## TiIr3(110)/Sb2TeSe2(0001) contact
ML-r2SCAN+rVV10 with HSE06 band edges results
remark: this method failed a lab check
barrier height Φ_Bn: -0.03 eV

## V2AlC(0001)/BaBr2(100) contact
ML-r2SCAN+rVV10 with HSE06 band edges results
remark: this method failed a lab check
barrier height Φ_Bn: 1.40 eV

## ScPt3(100)/BaTe(100) contact
ML-r2SCAN+rVV10 with HSE06 band edges results
remark: this method failed a lab check
barrier height Φ_Bn: 0.64 eV

## NbRh3(110)/hexagonal BN(0001) contact
ML-r2SCAN+rVV10 with HSE06 band edges results
remark: this method failed a lab check
barrier height Φ_Bn: 2.22 eV